Sc5MgAl3 [P63/mcm] was studied in ML-r2SCAN, where its imaginary part of the interband dielectric function at 0.5 eV equals 52. Within ML-r2SCAN+rVV10, AgBa2Ge2Pd [P-6m2] is found to have an imaginary part of the interband dielectric function at 0.5 eV of 12.6. As2BaNi2 [C2/c] was studied in ML-r2SCAN, where its imaginary part of the interband dielectric function at 0.5 eV equals 57. Within ML-r2SCAN, Ir2MgN2Sr [P-4m2] is found to have an imaginary part of the interband dielectric function at 0.5 eV of 30.6. Sc4ZrLa5 [P4/mmm] was studied in ML-r2SCAN, where its imaginary part of the interband dielectric function at 0.5 eV equals 79. Within ML-r2SCAN, Ag6AuBa2Zn [C2/m] is found to have an imaginary part of the interband dielectric function at 0.5 eV of 66. Mg2Sc6Sn [Imm2] was studied in ML-r2SCAN, where its imaginary part of the interband dielectric function at 0.5 eV equals 61. Within ML-r2SCAN, HfV2C2 [R-3m] is found to have an imaginary part of the interband dielectric function at 0.5 eV of 51.